Zn3BeS4 [I-42m], Ta on Zn's site; ML-r²SCAN with HSE06 band edges (remark: further charges may be stable); (0/-1) level relative to the valence band maximum: 3.42 eV
AlSb [P6₃mc], Al on the Sb site (Al(Sb)); ML-r²SCAN+rVV10 with HSE06 band edges (remark: further charges may be stable); (0/-1) level relative to the valence band maximum: 0.31 eV
Zn₃O₉S₂ [P2₁/m], N dopant on an O site (N(O)); ML-DFT-HSE06 (remark: further charges may be stable); (0/-1) level relative to the valence band maximum: 1.78 eV
ScCuO₂ [P6₃/mmc], Zn dopant on a Cu site (Zn(Cu)); ML-DFT-HSE06 (remark: further charges may be stable); (0/-1) level relative to the valence band maximum: 2.70 eV
GaAsF₆ [R3̄], vacancy on the Ga sublattice (V(Ga)); ML-r²SCAN with HSE06 band edges (remark: further charges may be stable); (0/-1) level relative to the valence band maximum: 1.55 eV
V4Co5As5 [I-4], V vacancy; ML-DD-RSH-CAM (remark: further charges may be stable); (0/-1) level relative to the valence band maximum: 0.81 eV
Mg₆GeO₈ [Fm3̄m], Al dopant on a Ge site (Al(Ge)); ML-DFT-HSE06 (remark: further charges may be stable); (0/-1) level relative to the valence band maximum: 0.93 eV
IrNa₂H₇ [C2/c], Sn dopant on a H site (Sn(H)); ML-r²SCAN with HSE06 band edges (remark: further charges may be stable); (0/-1) level relative to the valence band maximum: 3.03 eV